Properties predicted by machine learning for possibly hypothetical materials (not calculations)

ML-r²SCAN+U predicts that tetragonal MgMn$_{4}$O$_{5}$ (I$\bar{4}$) has an E$_{form}$ of -2.14 eV/atom. ML-r²SCAN predicts that hexagonal La$_{2}$Si (P$\bar{6}$2m) has an E$_{form}$ of -0.57 eV/atom. ML-r²SCAN+U predicts that tetragonal Na$_{2}$Li$_{4}$V$_{3}$F$_{14}$ (P4$_{2}$/mnm) has an E$_{form}$ of -3.14 eV/atom. ML-r²SCAN predicts that hexagonal PrIrIn (P$\bar{6}$2m) has an E$_{form}$ of -0.74 eV/atom. ML-r²SCAN predicts that cubic ScCo$_{13}$ (Fm$\bar{3}$c) has an E$_{form}$ of -0.02 eV/atom. ML-r²SCAN gives tetragonal BaCaPb$_{2}$Mn$_{4}$O$_{8}$ (I4/mmm) an E$_{form}$ of -2.02 eV/atom. ML-r²SCAN+rVV10 predicts that hexagonal ScCrSnSe$_{5}$ (P$\bar{6}$2m) has an E$_{form}$ of -0.93 eV/atom. ML-r²SCAN+rVV10 predicts that CaSmInSeS3 (Pnma) has an E$_{form}$ of -1.79 eV/atom.